Estimates, from a fitted model

Each compound, then its ML-estimated bandgap [electron volts]
AgS₂Sc = 2.07
La₁.₈₈Sr₀.₁₂CuO₄ = 2.06
Li2ZrBr6 = 3.64
HoMgRbS₃ = 3.68
BCu₂I₂O₃Rb = 3.27
CuNiO₈S₃ = 2.92
CsErGeS₄ = 3.19
Pt₁₇S₁₅ = 1.06
K₁.₇Na₀.₃AgP = 1.40
MoRe0.01Se1.99 = 1.43
Cs₂Eu₃Te₄ = 2.09
BaCrCuS₃ = 1.18
BaSc₀.₉₈Fe₀.₀₂S₂F = 2.22
Cu₂GeIn₂Se₆ = 1.28
CuInS₁.₂₃Se₀.₇₇ = 1.22
K₀.₀₃Tl₀.₉₇O₄F = 2.60
Y₀.₀₄Bi₁.₉₆CN₂O₂ = 2.31
GaSbTe0.15 = 0.69
Cmc21 YCd2GaS5 = 2.83
CsLa₂₁Na₈O₃₆ = 4.92
Ir₀.₂₀₁Fe₀.₄₆₉S₂ = 1.15
Pnma Cs₀.₇₈K₁.₂₂ZnBi₂Se₅ = 1.25
Si₀.₉₇Ge₀.₀₃ = 1.08
P6₃/mmc ClSY = 3.82
I4/mmm Ba₃F₄O₅Ti₂ = 3.56
CaAgAs0.1P0.9 = 0.79
CoGd₂O₆Ti = 1.99
Bi2Se2.8S0.2 = 0.51
Ca₂CuF₂O₂ = 2.21
Ca₇LaP₇Zn₂ = 1.37
BiCl6Cs2Tl = 2.70
Nd₀.₉Pr₀.₁P₃O₉ = 7.54